Output of a DFT surrogate for known or invented materials (not calculations).

* Bi2NiO5 [P212121]: ML-r2SCAN shifted to the HSE06 gap E_onset (direct absorption, α = 1/μm) 1.4 eV
* Ca2OSe [Cmc21]: ML-r2SCAN+rVV10 shifted to the HSE06 gap E_onset (direct absorption, α = 1/μm) 3.6 eV